Values estimated by a neural network (not first-principles results).

Task: estimate the ML-r2SCAN with HSE06 band edges result for a S atom occupying an O lattice site in BaSc2PtO5 (P4/mbm) (at the allowed chemical potentials that minimize its formation energy) (remark: further charges may be stable).
Answer: defect formation energy at mid-gap 3.53 eV

Q: What does ML-r2SCAN with HSE06 band edges give for a N interstitial in Zn4P6N12S (I-43m) (at the allowed chemical potentials that minimize its formation energy) (remark: further charges may be stable)?
A: The defect formation energy at mid-gap is 4.68 eV.